Estimates, from a fitted model

Columns: ML-estimated band-gap energy [electronvolts]; ML-estimated bulk modulus [GPa]; ML-estimated dielectric constant; ML-estimated atomic volume [Å³]; ML-estimated Young's modulus E [gigapascals]
Sr6Cd6GeS14, 2.86 52 13.6 24 64
CsLu$_{0.96}$Sc$_{0.04}$Se$_{2}$ [P6$_{3}$/mmc, no. 194], 2.99 40.3 11.4 31 59
Rb$_{5}$Ga$_{3}$Se$_{7}$, 2.73 20.8 7.9 32 24
EuBaGeS4, 2.37 38.6 10.8 26 49
K$_{2}$GeBr$_{0.18}$Cl$_{3.82}$, 3.80 15.1 9.5 29 20
AlAgCl$_{4}$, 4.93 13.3 4.71 27 14
Cu1.001Ga4.386O0.4306S8.1823, 2.19 55 9.5 20 66
Ca2MgMoO6, 2.75 140 19.7 11.5 200
CsAs$_{2}$Cl$_{7}$, 3.78 9.7 8.3 30 14
In$_{3}$LiS$_{5}$, 2.36 55 15.7 21 64
Ba2YInTe4S [Cmc21], 1.58 34.3 15.2 34 46
AlIn$_{3}$As$_{4}$, 0.95 63 13.4 26 78
ZnAl$_{1.94}$Ga$_{0.06}$Se$_{4}$, 3.35 49.2 8.6 24 68
Ni$_{2}$PbO$_{4}$, 1.42 163 12.6 11.2 140
CdAg$_{2}$(HfS$_{3}$)$_{2}$, 1.75 71 21.7 21 64
Ba$_{2}$InSbO$_{6}$, 3.08 161 17.6 14.1 220
SrNd1.8La0.2Se4, 2.12 59 18.3 27 74
K$_{2}$La$_{2}$Sb$_{2}$Te$_{9}$, 0.72 25.2 24.4 35 32
Lu0.7Tb0.3VTe4 [I41/amd], 0.20 39.6 16.4 29 46
CdGeK$_{2}$Te$_{4}$, 1.37 17.9 10.9 33 24
Be$_{4.8}$Te$_{0.2}$Pt, 0.63 162 18.8 9.6 260
ZnO4, 2.86 55 6.7 12.1 73
DyMoClO$_{4}$, 3.22 64 10.0 17.0 71
Rb6La3Nb4Ag9S22, 2.08 31.4 12.0 25 41